Calculated results with some random noise added

polar orthorhombic HfO2, Ti_Hf substitution paired with yttrium in place of one hafnium atom
functional: approximate HSE06
0/-1 charge-state transition energy above the VBM: 0.9 eV